Estimated by a model fitted to DFT

estimated HSE06 run on 4H-SiC (P63mc), nearest-neighbor pair of a N interstitial and Ga in place of one C atom finished: pair binding energy for a Fermi level at the valence band's top = 1.04 eV